Machine-learning estimates, not calculations

## orthorhombic Cu2SnTe3(101)/orthorhombic Pt3Ge2(001) interface
surrogate r2SCAN+rVV10 results
ideal work of separation: 1.18 J/m2